Surrogate-model predictions

Compound & Functional & Remark & Result \\
\hline
cubic V (110)/cubic HoHg (110) & ML-estimated r2SCAN+rVV10 & - & work of separation per unit area 3 J/m^2 \\
tetragonal CuAu (001)/cubic SrTl (100) & ML-estimated r2SCAN+rVV10 & - & work of separation per unit area 2.5 J/m^2 \\
hexagonal MoN (10$\bar{1}$0)/cubic Ni$_3$Ge (100) & ML-estimated r2SCAN+rVV10 & - & work of separation per unit area 4.4 J/m^2 \\
cubic Fe (110)/orthorhombic Cu$_2$HgSiS$_4$ (110) & ML-estimated r2SCAN+rVV10 & this method failed a lab check: work of separation & work of separation per unit area 1.9 J/m^2 \\
TiAl(101) on GeO2(100) (rutile structure) & ML-estimated r2SCAN+rVV10 & this method failed a lab check: a work of adhesion's change between two substrates & interface separation energy 3.5 J/m^2 \\
orthorhombic MoGe$_2$ (101)/cubic Ac (111) & ML-estimated r2SCAN+rVV10 & - & work of separation per unit area 2.8 J/m^2 \\
tetragonal NbBO$_4$ (100)/tetragonal GeO$_2$ (110) & ML-estimated r2SCAN+rVV10 & - & work of separation per unit area 0.7 J/m^2 \\
tetragonal Ti$_5$Te$_4$ (110)/orthorhombic VB (010) & ML-estimated r2SCAN+rVV10 & - & work of separation per unit area 2.4 J/m^2 \\
cubic NbIr$_3$ (100)/hexagonal Zn (10$\bar{1}$0) & ML-estimated r2SCAN+rVV10 & - & work of separation per unit area 4.2 J/m^2 \\
tetragonal CoGa$_3$ (111)/tetragonal IrO$_2$ (100) & ML-estimated r2SCAN+rVV10 & - & work of separation per unit area 2.8 J/m^2 \\
Fm-3m Ca(111) on P-62m TaN(10-10) & ML-estimated r2SCAN+rVV10 & - & work of separation per unit area 2.9 J/m^2 \\
trigonal Ag$_2$F (10$\bar{1}$0)/trigonal PdTe$_2$ (0001) & ML-estimated r2SCAN+rVV10 & - & work of separation per unit area 0.9 J/m^2 \\
hexagonal Mg (10$\bar{1}$0)/tetragonal CuMnAs (100) & ML-estimated r2SCAN+rVV10 & - & work of separation per unit area 1.7 J/m^2 \\
rhombohedral Ni$_3$Se$_2$ (01$\bar{1}$2)/tetragonal NbAs (101) & ML-estimated r2SCAN+rVV10 & - & work of separation per unit area 2.2 J/m^2 \\
tetragonal TiAl (001)/cubic Ge (100) & ML-estimated r2SCAN+rVV10 & this method failed a lab check: work of separation & work of separation per unit area 4 J/m^2 \\
trigonal IrGe$_4$ (10$\bar{1}$1)/hexagonal LaGa$_2$ (10$\bar{1}$2) & ML-estimated r2SCAN+rVV10 & - & work of separation per unit area 2.1 J/m^2 \\
I41/amd Sn(101) on Pnma SrCaSi(100) & ML-estimated r2SCAN+rVV10 & this method failed a lab check: work of separation & work of separation per unit area 1.5 J/m^2 \\
trigonal ZrTe$_2$ (0001)/tetragonal Ta$_2$Si (101) & ML-estimated r2SCAN+rVV10 & - & work of separation per unit area 1.3 J/m^2 \\
tetragonal RuO$_2$ (110)/tetragonal YSi$_2$ (001) & ML-estimated r2SCAN+rVV10 & - & work of separation per unit area 3.1 J/m^2 \\
FeB-type HfSi (210)–Al (001) interface & ML-estimated r2SCAN+rVV10 & this method has passed no lab check, and failed one on pairs that react & interface separation energy 2.3 J/m^2 \\
P3121 GaPO4(0001) on R-3c Cr2O3(0001) & ML-estimated r2SCAN+rVV10 & - & work of separation per unit area 3 J/m^2 \\
tetragonal BaTiO$_3$ (210)/cubic ScNiBi (110) & ML-estimated r2SCAN+rVV10 & - & work of separation per unit area 1.6 J/m^2 \\
Pm-3m BaSnO3(100) on Pm-3m KTaO3(100) & ML-estimated r2SCAN+rVV10 & - & work of separation per unit area 1.2 J/m^2 \\
trigonal Ti$_2$O (0001)/cubic Nb (110) & ML-estimated r2SCAN+rVV10 & - & work of separation per unit area 4.4 J/m^2 \\